# Values estimated by a neural network for real and hypothetical materials (not calculations)

We ran ML-HSE06 with spin–orbit coupling on the interface of InxGa1−xAs (x = 0.3125) with InxGa1−xP (x = 0.125) (substrate: GaAs(110)) (remark: this method failed a lab check) and found that its valence band step from In0.125Ga0.875P to In0.3125Ga0.6875As is 0.53 eV.
We ran ML-r²SCAN+rVV10 on Si18.8Ba14.5La5.9O60.9 glass (remark: a learned potential made the glass) and found that its energy of formation ΔE_f is -3.28 eV per atom.